Values estimated by a neural network for possibly hypothetical materials (not calculations)

* molybdenum sulfide selenide (P-3m1), manganese incorporated on the molybdenum sublattice (MnMo): ML-r²SCAN+rVV10 with HSE06 band edges (remark: further charges may be stable) (1+/0) donor level above the valence band 0.20 eV
* vanadium digermanide/silicon(100), with Zr segregation: ML-r²SCAN with HSE06 band edges (remark: this method failed a lab check) n-type Schottky barrier height 0.45 eV